All results below come from a machine-learned surrogate that estimates what the named method would give; none is a calculation or measurement. Some random noise has been added.

Density functional theory with ML-estimated HSE06 puts the binding energy for the N-on-Sb substitution directly beside Hf at an interstitial site in zinc-blende GaSb (remark: all defects neutral) at 1.6 eV.
Modelling a vacancy on the O sublattice adjacent to substitutional As on the O site in rutile SnO2 with ML-estimated HSE06, one finds that the binding energy (drop in energy from two distant neutral defects to one neutral pair) is about 1.6 eV.
Density functional theory with ML-estimated HSE06 puts the pair dissociation energy (energy needed to split the neutral pair into isolated neutral defects) for GeO2 (P42/mnm) containing a vacancy left by a missing O atom and a single Na interstitial as nearest neighbours at 1.30 eV.
For the Ni(111)-on-wurtzite-type AlN(10-10) interface carrying 11.3 P atoms per square nanometre (remark: not checked against measurements), we find the ML-estimated r2SCAN relaxed work of adhesion to be 0.9 J/m2.
According to ML-estimated HSE06, the binding energy (separated minus paired, all defects neutral) for the nearest-neighbour configuration of one Zn atom in an interstitial position and Ga substituting for Ge in Ge (Fd-3m) equals 1.3 eV.
Our ML-estimated r2SCAN estimate of the best-site segregation energy for amorphous Al0.8Y0.2O1.5 on Ge(001) with the C_Ge substitutional defect at the interface (remark: an idealized interface; a learned potential made the glass) is -0.5 eV.
Applied to a substitutional Ge atom in the first coordination shell of an interstitial Co atom in silicon, ML-estimated HSE06 gives the neutral binding energy (referenced to the two isolated neutral defects, positive if pairing is favoured) as 0.28 eV.
When a complex of one vacancy and one P and one S on adjoining lattice sites in silicon is treated with ML-estimated HSE06, the cluster binding energy (isolated neutral vacancy and dopants minus the neutral cluster) is about 4.5 eV.
The ML-estimated r2SCAN value of the work of separation (relaxed separated slabs minus the joined interface, per unit area, with the impurity on its preferred side) for a film of W(110) on MoSi2(101) (molybdenum disilicide structure) with O at a coverage of 1/4 ML at the interface (remark: not checked against measurements) is 2.6 J/m².
